Surrogate-model predictions for materials that may not exist (not calculations)

We ran ML-r²SCAN+rVV10 on P63/mmc Zr(10-10) on Pnma BaSi2O5(100) and found that its interface dipole is 3.63 eV.